Estimates from a network trained on simulations for real and hypothetical materials.

Compound	Method	Remark	Electron injection barrier [eV]
NbSe₂(0001) contact to NbFeSb(110)	ML-r²SCAN+rVV10 with HSE06 band edges	this method failed a lab check	0.54